{"compound": "discandium carbide (10-10) (P-3m1)/calcium tungstate (001) (I4_1/a), lattice match 2", "method": "ML-r2SCAN+rVV10 with HSE06 band edges", "remark": "this method failed a lab check", "electron barrier height [eV]": 0.55}